Machine-learning estimates (not first-principles results):

Tb(0001)/AlF₃(0001) stack, fit 3 by ML-r²SCAN+rVV10 (remark: this method failed a lab check) -> work of separation 1.93 J/m²
CaTi₂O₄(001)/cubic CdS(111)A stack, fit 2 by ML-r²SCAN+rVV10 (remark: this method failed a lab check) -> work of separation 1.35 J/m²
Pnma NiSi(111) on P42/mnm RuO2(110) by ML-r²SCAN+rVV10 (remark: this method failed a lab check) -> work of separation 2.73 J/m²
RuS₂(100)/cubic LaAlO₃(100) stack, fit 2 by ML-r²SCAN+rVV10 (remark: this method failed a lab check) -> work of separation 1.06 J/m²
Ba₅Ta₄O₁₅(0001)/Ru(0001) stack by ML-r²SCAN+rVV10 (remark: this method failed a lab check) -> work of separation 1.11 J/m²
rhombohedral Ga₂O₃(0001)/BaO₂(001) stack by ML-r²SCAN+rVV10 (remark: this method failed a lab check) -> work of separation 1.03 J/m²
R-3 CaSnF6(01-12) on P3121 BaZnO2(0001) by ML-r²SCAN+rVV10 (remark: this method failed a lab check) -> work of separation 1.16 J/m²
P-4m2 InGaSb2(001) [zincblende (100)] on P-3m1 La2O3(0001) by ML-r²SCAN+rVV10 (remark: this method failed a lab check) -> work of separation 0.68 J/m²
WN(101̄2)/Cu₃Al(001) stack by ML-r²SCAN+rVV10 (remark: this method failed a lab check) -> work of separation 3.83 J/m²
Pm-3m K3OI(110) on Fd-3m Si(100) by ML-r²SCAN+rVV10 (remark: this method failed a lab check) -> work of separation 0.88 J/m²
I4/mcm V5Si3(110) on Pmc21 AlGaN2(100) [wurtzite (11-20)] by ML-r²SCAN+rVV10 (remark: this method failed a lab check) -> work of separation 2.96 J/m²
Fm-3m K2SnCl6(110) on Pm-3m KMgF3(100) by ML-r²SCAN+rVV10 (remark: this method failed a lab check) -> work of separation 0.22 J/m²
NaTmS₂(101̄4)/BiGaO₃(100) stack, fit 3 by ML-r²SCAN+rVV10 (remark: this method failed a lab check) -> work of separation 1.18 J/m²
Mo(110)/SrIn₂P₂(101̄0) stack, fit 4 by ML-r²SCAN+rVV10 (remark: this method failed a lab check) -> work of separation 1.82 J/m²
YRh₂(100)/WC(112̄0) stack by ML-r²SCAN+rVV10 (remark: this method failed a lab check) -> work of separation 4.29 J/m²
Fe₃Si(110)/AlN(112̄0) stack by ML-r²SCAN+rVV10 (remark: this method failed a lab check) -> work of separation 2.08 J/m²
LiBr(100)/Ba₃Nb₂O₈(011̄5) stack by ML-r²SCAN+rVV10 (remark: this method failed a lab check) -> work of separation 0.71 J/m²
TiRu(111)/GaAs(100) stack by ML-r²SCAN+rVV10 (remark: this method failed a lab check) -> work of separation 3.56 J/m²
Al(100)/Ti₅Si₃(0001) stack by ML-r²SCAN+rVV10 (remark: this method failed a lab check) -> work of separation 3.09 J/m²
Pnnm Ti2Se(100) on Immm RbO(011) by ML-r²SCAN+rVV10 (remark: this method failed a lab check) -> work of separation 0.54 J/m²
Fm-3m NaI(100) on Fm-3m TaN(100) by ML-r²SCAN+rVV10 (remark: this method failed a lab check) -> work of separation 0.47 J/m²
Si(100)/NiSi₃P₄(100) stack by ML-r²SCAN+rVV10 (remark: this method failed a lab check) -> work of separation 2.03 J/m²
Mo(110)/Bi₂GeO₅(100) stack by ML-r²SCAN+rVV10 (remark: this method failed a lab check) -> work of separation 3.15 J/m²
RuAs₂(001)/Lu₂O₃(100) stack by ML-r²SCAN+rVV10 (remark: this method failed a lab check) -> work of separation 1.47 J/m²